Estimates for ideal, clean interfaces

ML-r2SCAN+rVV10 predicts that a TiN(100)/ThP(100) stack has a work of separation of 1.17 J/m².